Machine-learning estimates, not calculations

When the C_In-N_O complex in bixbyite In2O3 in Ia-3 is calculated with ML-HSE06, the energy gain upon C_In(+1) + N_O(+2) → C_In–N_O(+3) is 2.05 eV. When Ag in place of one Sn atom next to Ta at a Sn site in rutile SnO2 in P42/mnm is calculated with estimated HSE06, the fixed-charge binding energy for Ag_Sn(-2) + Ta_Sn(+1) → Ag_Sn–Ta_Sn(-1) is 1.46 eV. When the nearest-neighbour pair of Y substituting for Ge and the Sn_Ge substitutional defect in quartz-type GeO2 is calculated with estimated HSE06, the stabilization energy of the pair in Sn_Ge(0) + Y_Ge(+1) → Sn_Ge–Y_Ge(+1) is 0.39 eV. We ran surrogate HSE06 on phosphorus on the oxygen site next to a fluorine atom at an interstitial site in α-quartz SiO2 and found that its energy gain upon P_O(+1) + F_i(0) → P_O–F_i(+1) is 3.94 eV.